Values estimated by a neural network for materials that may not exist (not first-principles results)

## amorphous As28Ge14Te58
ML-r2SCAN+D3 results
remark: a learned potential made the glass
estimated bandgap energy with band tails omitted: 1.02 eV

## Fm-3m LaP (100)/Cmc21 SrBi2Ta2O9 (100) interface
ML-r2SCAN+rVV10 with HSE06 band edges results
valence band offset ΔEv (positive if lower in SrBi2Ta2O9): 2.85 eV

## Mg contact to β-Ga2O3 (010)
ML-r2SCAN results
areal energy density of the interface: -3.73 J/m²

## Pt3Sn(111) on SrF2(111) (fluorite structure)
ML-r2SCAN+rVV10 with HSE06 band edges results
Schottky barrier height for electrons: 4.11 eV

## Ba24In5Ni3Pd4Pt6 (space group P-3m1, no. 164)
ML-r2SCAN results
estimated bandgap energy: 0.00 eV

## SrYAuSe2S (space group Cmcm)
ML-r2SCAN results
hole mass: 0.71 m_e

## non-crystalline CuP (atomic ratio Cu:P = 91:9)
ML-r2SCAN results
remark: a learned potential made the glass; the modulus is about 15% above a fully relaxed glass's
Young's modulus E: 87 GPa

## Zn0.3125Cd0.6875Se/GaAs0.625Sb0.375 on InP(001)
ML-HSE06 + spin-orbit coupling results
remark: this method failed a lab check
conduction band offset ΔEc (positive if lower in Zn0.3125Cd0.6875Se): 0.26 eV

## B2O3 (boron oxide) (space group Cmc21, no. 36), Cl atom occupying an O lattice site (Cl_O)
ML-DD-RSH-CAM results
remark: further charges may be stable
(+/0) thermodynamic transition level above the valence band edge: 7.96 eV

## KGeH2 (space group P1, no. 1)
ML-r2SCAN results
formation energy per atom: -0.20 eV/atom

## K2Na4Be2O5 (space group P42/mnm), interstitial O
ML-r2SCAN with HSE06 band edges results
remark: further charges may be stable
(0/-) thermodynamic transition level above the valence band edge: 2.33 eV

## Li2NiP2O7 (space group P21, no. 4)
ML-r2SCAN+U results
remark: without LO-TO splitting
highest-frequency Γ mode without LO–TO splitting: 1189 cm^-1

## HfCu4Mn3 (space group R-3m, no. 166)
ML-r2SCAN results
G-modulus: 44.1 GPa

## Li5AlS4 (space group Pnma, no. 62)
ML-HSE06 results
estimated bandgap energy: 4.72 eV

## Ba5Sb2O2 (space group P4/mmm)
ML-r2SCANh results
electronic part of the relative permittivity (εel): 6.93

## Ta4GeP3(10-12) surface (space group P63/mmc, no. 194)
ML-PBEsol results
vacuum work function: 4.19 eV